1. V₃Se₄ (No. 176): ML-r²SCAN (remark: without LO-TO splitting) highest phonon wavenumber at q = 0 (without LO–TO splitting) 293 1/cm
2. Li₃Np₃ZrPo₈ (No. 166): ML-HSE estimated bandgap 0.23 eV
3. Y₂MgO₄ (No. 164): ML-r²SCAN formation enthalpy -3.49 eV/atom
4. LaRh gate on alumina: ML-r²SCAN (remark: a learned potential made the glass) work per unit area to separate the interface without relaxation 2.33 J/m^2
5. FrGa4O(OH)3F8 (Cm): ML-r²SCAN modulus of rigidity 43.3 GPa
6. CaGe–SiGe (001) interface: ML-r²SCAN areal energy density of the interface 0.54 J/m^2
7. tetragonal dimolybdenum nitride (100)/cubic aluminum arsenide (100) contact: ML-r2SCAN+rVV10 with HSE06 band edges (remark: this method failed a lab check) electron injection barrier 1.09 eV
8. InGeSe (R-3m), F on Se's site, in the growth that favours it most: ML-r2SCAN+rVV10 with HSE06 band edges (remark: further charges may be stable) formation energy with the Fermi level at midgap 1.08 eV
9. β-Al0.5Ga1.5O3/β-AlIn0.5Ga0.5O3 on β-Ga2O3(010): an ML model of a dielectric-dependent hybrid+SOC (remark: this method failed a lab check) barrier height for electrons going from β-Al₀.₅Ga₁.₅O₃ to β-AlIn₀.₅Ga₀.₅O₃ -0.44 eV
10. hexagonal zirconium (101̄0)/orthorhombic AlGaN₂ (110) [wurtzite (10-10)] contact, lattice match 2: ML-r2SCAN+rVV10 with HSE06 band edges (remark: this method failed a lab check) electron injection barrier 1.73 eV
11. KHCl₂ (No. 8): ML-r2SCAN+rVV10 effective hole mass 3.05 m_e
12. SrHfO3/LaAl0.25Lu0.75O3 on AgSbO3(001): an ML model of a dielectric-dependent hybrid+SOC (remark: this method failed a lab check) barrier height for electrons going from SrHfO₃ to LaAl₀.₂₅Lu₀.₇₅O₃ 0.96 eV